Hf4In9Cu2Pt9 (Amm2) | ML-r2SCAN | ρλ along the worst axis 78 ×10⁻¹⁶ Ω m²